Estimated by a model fitted to DFT

## Im-3m Na(110) on Fm-3m KBr(100)
ML-predicted r2SCAN+rVV10 results
remark: this method failed a lab check: work of separation
work of interfacial separation: 0.14 J/m2

## Pm-3m Ti3AlC(100) on I41/a BaWO4(001)
ML-predicted r2SCAN+rVV10 results
remark: this method failed a lab check: work of separation
work of interfacial separation: 1.41 J/m2

## SrO-terminated SrTiO3(001)–Pd(001) interface
ML-predicted r2SCAN+rVV10 results
remark: this method failed a lab check: a work of adhesion's change between two substrates
work of separation (WoS): 1.18 J/m2

## monoclinic TaSb2(001)/tetragonal Cu2HgSiTe4(110) stack
ML-predicted r2SCAN+rVV10 results
remark: this method failed a lab check: work of separation
work of interfacial separation: 1.51 J/m2

## Ce(001) on Si-ended Ti3SiC2(0001) (312 MAX structure)
ML-predicted r2SCAN+rVV10 results
remark: this method has passed no lab check, and failed one on pairs that react
work of separation (WoS): 3.42 J/m2

## tetragonal NbP(001)/hexagonal CuS(0001) stack
ML-predicted r2SCAN+rVV10 results
work of interfacial separation: 3.48 J/m2

## hexagonal Ho(0001)/orthorhombic ScAlN2(100) [wurtzite (11-20)] stack
ML-predicted r2SCAN+rVV10 results
remark: this method failed a lab check: work of separation
work of interfacial separation: 2.53 J/m2

## C2/m CoGe(100) on F-43m CdSe(110)
ML-predicted r2SCAN+rVV10 results
remark: this method failed a lab check: work of separation
work of interfacial separation: 1.01 J/m2

## fcc Rh(110)/trigonal Mg3Nb6O11(11-20) stack
ML-predicted r2SCAN+rVV10 results
remark: this method failed a lab check: work of separation
work of interfacial separation: 2.58 J/m2

## α-Al(111)/rhombohedral Ti2O3(0001) stack
ML-predicted r2SCAN+rVV10 results
work of interfacial separation: 1.78 J/m2

## C2/m CuAl(11-2) on Pm-3m Sc3InN(110)
ML-predicted r2SCAN+rVV10 results
work of interfacial separation: 2.59 J/m2

## cubic SrMg(100)/tetragonal AgLaOS(102) stack
ML-predicted r2SCAN+rVV10 results
remark: this method failed a lab check: work of separation
work of interfacial separation: 1.52 J/m2

## MoSi2-type TaNi2(112)/cubic ZrRu(100) stack
ML-predicted r2SCAN+rVV10 results
work of interfacial separation: 5.55 J/m2

## tetragonal Pt3Ge(112)/hexagonal Mg(0001) stack
ML-predicted r2SCAN+rVV10 results
work of interfacial separation: 3.13 J/m2

## bcc Nb(110)/trigonal Ta2C(0001) stack
ML-predicted r2SCAN+rVV10 results
work of interfacial separation: 5.45 J/m2

## C40 TaGe2(0001)/cubic AlSb(111)B stack
ML-predicted r2SCAN+rVV10 results
remark: this method failed a lab check: work of separation
work of interfacial separation: 1.52 J/m2